These calculated values have been blurred a little, so none is exact.

Here the Q<sub>d</sub> for Pd migration by the vacancy mechanism in Cu (Fm-3m, fcc, on Cu's site, paired with a vacancy of Cu) is given by approximate r2SCAN meta-GGA as about 2.15 eV.
Our approximate r2SCAN meta-GGA estimate of the ΔE relative to the closest pair (lowest found, q = +1, d = 3.74 Å) for N on O's site next to W on Hf's site in HfZrO4 (Pc, an ordered alloy) (remark: a level of N_O–W_Hf may be missing) is about 1.38 eV.
The approximate r2SCAN meta-GGA value of the E<sub>seg</sub>,min for Y solute in hcp Co at 650 K is about -1.13 eV.
For a mercuric iodide/Sb<sub>2</sub>Te<sub>2</sub>Se heterobilayer (remark: this method failed a lab check: barrier for holes), the valence band step from the top layer to the bottom layer expected from approximate r²SCAN+rVV10 with HSE06 band edges is 1.22 eV.
Note that the approximate HSE06 hybrid DFT complex binding energy for Cl<sub>S</sub><sup>×</sup> + Cl<sub>S</sub><sup>×</sup> ⇌ (Cl<sub>S</sub>–Cl<sub>S</sub>)<sup>×</sup> (energy released on pairing) for the Cl–Cl complex (Cl<sub>S</sub>–Cl<sub>S</sub>) in 2H-MoS<sub>2</sub> is about 0.5 eV.
For the Zr–Y complex (Zr<sub>Al</sub>–Y<sub>Al</sub>) in alpha-Al<sub>2</sub>O<sub>3</sub> (#167), the complex binding energy for neutral pair from neutral constituents (energy released on pairing) at the approximate HSE06 hybrid DFT level of theory is about -0.03 eV.
The valence band step from the substrate to the film obtained with approximate r²SCAN+rVV10 with HSE06 band edges for potassium selenide (110) with a lanthanum rhodate (100) overlayer is about 0.7 eV.
For C on Al's site next to Y on Al's site in alpha-Al2O3 (R-3c) (remark: C_Al–Y_Al(-4) has rearranged away from the named sites; the host may rearrange around C_Al–Y_Al(-4); C_Al–Y_Al(-5) can rearrange into a lower defect; C_Al–Y_Al(-5) has rearranged away from the named sites; the host may rearrange around C_Al–Y_Al(-5); C_Al–Y_Al(-5) may not be converged), we find the approximate PBE0 transition level (-4/-5) above E<sub>v</sub> to be about 7.08 eV.
For the double acceptor level (-1/-2) above E<sub>v</sub> for the vacancy–F complex (V<sub>O</sub>–F<sub>O</sub>) in hafnon (HfSiO<sub>4</sub>), the approximate HSE06 hybrid DFT value is 5.98 eV.
Approximate r²SCAN+rVV10 with HSE06 band edges puts the valence band step from the top layer to the bottom layer for arsenene on WSTe (remark: this method failed a lab check: barrier for holes) at 1.47 eV.
The approximate HSE06 hybrid DFT prediction for the metastable acceptor level (0/-1) below E<sub>c</sub> of O on F's site next to O on F's site in CaF2 (Fm-3m) is about 3.82 eV.
